Surrogate-model predictions

{"formula": "orthorhombic CaSO4 (001)/hexagonal CdS (10-10)", "xc": "ML-predicted r2SCAN+rVV10", "ideal work of separation (W_sep) [J/m2]": 0.3}
{"formula": "Cd (0001)/LiTaO3 (10−10) interface", "xc": "ML-predicted r2SCAN+rVV10", "remark": "this method failed a lab check: a work of adhesion's change between two substrates", "separation work [J/m2]": 0.45}
{"formula": "L21 Co2FeAl (111)/trigonal PtS2 (0001)", "xc": "ML-predicted r2SCAN+rVV10", "remark": "this method failed a lab check: work of separation", "ideal work of separation (W_sep) [J/m2]": 2.24}
{"formula": "cubic ScPt3 (100)/fcc Pt (100)", "xc": "ML-predicted r2SCAN+rVV10", "ideal work of separation (W_sep) [J/m2]": 5.57}
{"formula": "P6322 Ni3N(11-21) on P4/mmm TaRu(111)", "xc": "ML-predicted r2SCAN+rVV10", "ideal work of separation (W_sep) [J/m2]": 4.65}
{"formula": "hexagonal Mg (0001)/zircon-type HfSiO4 (110)", "xc": "ML-predicted r2SCAN+rVV10", "remark": "this method failed a lab check: work of separation", "ideal work of separation (W_sep) [J/m2]": 0.73}
{"formula": "Pm-3m Ti3AlC(100) on Pm-3m PrHg(100)", "xc": "ML-predicted r2SCAN+rVV10", "ideal work of separation (W_sep) [J/m2]": 2.43}
{"formula": "Au (001)/WO2 (100) interface", "xc": "ML-predicted r2SCAN+rVV10", "remark": "this method has passed no lab check, and failed one on pairs that react", "separation work [J/m2]": 1.46}
{"formula": "Pm-3m TiRe(111) on Pm-3m FeNi3(111)", "xc": "ML-predicted r2SCAN+rVV10", "ideal work of separation (W_sep) [J/m2]": 4.7}
{"formula": "C15 LuIr2 (100)/rhombohedral HgIn (11-20)", "xc": "ML-predicted r2SCAN+rVV10", "ideal work of separation (W_sep) [J/m2]": 2.71}
{"formula": "rock-salt MgO (100)/PbFCl-type BaHCl (001)", "xc": "ML-predicted r2SCAN+rVV10", "ideal work of separation (W_sep) [J/m2]": 0.34}
{"formula": "Fm-3m AgBr(111) on P-3m1 TiS2(0001)", "xc": "ML-predicted r2SCAN+rVV10", "ideal work of separation (W_sep) [J/m2]": 0.51}
{"formula": "orthorhombic CrB (010)/tetragonal ZrSiS (001)", "xc": "ML-predicted r2SCAN+rVV10", "ideal work of separation (W_sep) [J/m2]": 2.28}
{"formula": "Ibam V6Si5(110) on R-3m PdCoO2(0001)", "xc": "ML-predicted r2SCAN+rVV10", "ideal work of separation (W_sep) [J/m2]": 5.19}
{"formula": "L12 NbIr3 (100)/hexagonal TaS2 (0001)", "xc": "ML-predicted r2SCAN+rVV10", "ideal work of separation (W_sep) [J/m2]": 2.89}
{"formula": "pyrite-type PdAs2 (111)/trigonal Ni2In3 (0001)", "xc": "ML-predicted r2SCAN+rVV10", "ideal work of separation (W_sep) [J/m2]": 2.31}